Estimated by a model fitted to DFT

Fm-3m La(110) on Cmcm TiSi2(021) was studied in surrogate r²SCAN+rVV10, where its separation work equals 2.84 J/m².
monoclinic tantalum diantimonide (201̄)/orthorhombic chrome carbide (001) was studied in surrogate r²SCAN+rVV10, where its separation work equals 2.65 J/m².
tetragonal Zr₂Ni (110)/trigonal discandium carbide (101̄0) was studied in surrogate r²SCAN+rVV10, where its separation work equals 2.67 J/m².
Within surrogate r²SCAN+rVV10, monoclinic Ga₄GeO₈ (201̄)/orthorhombic AlGaN₂ (010) [wurtzite (10-10)] is found to have a separation work of 1.06 J/m².
Within surrogate r²SCAN+rVV10, tetragonal titanium aluminide (101)/rhombohedral NaInSe₂ (112̄0) (remark: this method failed a lab check: work of separation) is found to have a separation work of 1.8 J/m².
Within surrogate r²SCAN+rVV10, hexagonal Ta₂GaC (0001)/tetragonal SrZnF₄ (101) (remark: this method failed a lab check: work of separation) is found to have a separation work of 2.02 J/m².
Within surrogate r²SCAN+rVV10, cubic nickel disilicide (111)/cubic LiTl (111) is found to have a separation work of 1.59 J/m².
Within surrogate r²SCAN+rVV10, hexagonal vanadium diboride (101̄1)/cubic dititanium carbide (111) is found to have a separation work of 4.92 J/m².
Within surrogate r²SCAN+rVV10, cubic ThRh₃ (111)/cubic ruthenium aluminide (110) is found to have a separation work of 3.93 J/m².
cubic indium monotelluride (110)/monoclinic molybdenum ditelluride (001) was studied in surrogate r²SCAN+rVV10, where its separation work equals 0.38 J/m².
monoclinic Ga₄GeO₈ (201̄)/orthorhombic indium monosulfide (010) was studied in surrogate r²SCAN+rVV10, where its separation work equals 0.92 J/m².
hexagonal magnesium diboride (101̄0)/hexagonal tantalum disulfide (0001) was studied in surrogate r²SCAN+rVV10, where its separation work equals 1.8 J/m².